Task: estimate the ML-r²SCAN result for CaMgPt2P2 [Pmc21].
Answer: smallest principal value of unscreened ħω_p 1.48 eV

Task: estimate the ML-r²SCAN result for Ni₂Ir₃La₂B₄ [Fmmm, orthorhombic].
Answer: smallest principal value of unscreened ħω_p 2.48 eV

Q: What does ML-r²SCAN+rVV10 give for RhGd₅Te₄ [I4/mmm, tetragonal]?
A: The smallest principal value of unscreened ħω_p is 1.12 eV.

Task: estimate the ML-r²SCAN result for Al₁₁IrLa [C2/m, monoclinic].
Answer: smallest principal value of unscreened ħω_p 4.40 eV